# Machine-learning estimates (not simulated directly)

| formula | method | remark | work of separation [J/m²] |
|---|---|---|---|
| Mo(110) on a Ti-ended Ti2AlC(0001) (211 MAX type) substrate | ML-r2SCAN+rVV10 | this method failed a lab check | 5.2 |
| Mo(110) on N-ended Ta2N(11−21) (ε-Fe2N structure) | ML-r2SCAN+rVV10 | this method failed a lab check | 3.8 |
| Ga(010) on a Ti-ended Ti5Si3(0001) (Mn5Si3 type) substrate | ML-r2SCAN+rVV10 | this method failed a lab check | 2.7 |
| Ga(010) on a Nb-ended NbB2(0001) (aluminium diboride type) substrate | ML-r2SCAN+rVV10 | this method failed a lab check | 3.7 |
| Os(0001) on a S-ended Ti2SC(0001) (211 MAX type) substrate | ML-r2SCAN+rVV10 | this method failed a lab check | 2.4 |
| Pb(111) on SrF2(111) (fluorite structure) | ML-r2SCAN+rVV10 | this method failed a lab check | 0.3 |
| Nb(110) on a PbWO4(101) (scheelite type) substrate | ML-r2SCAN+rVV10 | this method failed a lab check | 1.4 |
| Ni(111) on Ta2O5(110) (B-type pentoxide structure) | ML-r2SCAN+rVV10 | this method failed a lab check | 1.4 |
| Nb(110) on a CaMoO4(001) (scheelite type) substrate | ML-r2SCAN+rVV10 | this method failed a lab check | 2.2 |
| Ir(001) on Ti5Si3(10−10) (Mn5Si3 structure) | ML-r2SCAN+rVV10 | this method failed a lab check | 5.9 |
| Rh(111) on a WSi2(001) (molybdenum disilicide type) substrate | ML-r2SCAN+rVV10 | this method failed a lab check | 5.1 |
| Sb(0001) on a CuAlO2(01−12) (delafossite type) substrate | ML-r2SCAN+rVV10 | this method failed a lab check | 0.4 |
| Y(0001) on N-ended Ti3AlN(111) (antiperovskite structure) | ML-r2SCAN+rVV10 | this method failed a lab check | 3.2 |
| W(110) on a Ti-ended PbTiO3(100) (tetragonal perovskite type) substrate | ML-r2SCAN+rVV10 | this method failed a lab check | 2.3 |
| Ba(110) on YF3(001) (β-YF3 structure) | ML-r2SCAN+rVV10 | this method failed a lab check | 0.8 |
| Mo(110) on an YSi(010) (CrB type) substrate | ML-r2SCAN+rVV10 | this method failed a lab check | 2.8 |
| Pb(001) on an YVO4(110) (zircon type) substrate | ML-r2SCAN+rVV10 | this method failed a lab check | 0.3 |
| Pd(111) on Mo5Si3(101) (W5Si3 structure) | ML-r2SCAN+rVV10 | this method failed a lab check | 4.4 |
| In(101) on a HfC(110) (rock salt type) substrate | ML-r2SCAN+rVV10 | this method failed a lab check | 2.8 |
| Zr(0001) on a CaWO4(001) (scheelite type) substrate | ML-r2SCAN+rVV10 | this method failed a lab check | 2.3 |
| Al(001) on InTaO4(010) (wolframite structure) | ML-r2SCAN+rVV10 | this method failed a lab check | 1.7 |
| Fe(110) on C(0001) (graphite structure) | ML-r2SCAN+rVV10 | this method failed a lab check | 0.7 |
| Al(001) on a Re-ended ReB2(0001) (rhenium diboride type) substrate | ML-r2SCAN+rVV10 | this method failed a lab check | 4.3 |
| Ir(001) on a Si-ended CoSi(111) (FeSi type) substrate | ML-r2SCAN+rVV10 | this method failed a lab check | 4.7 |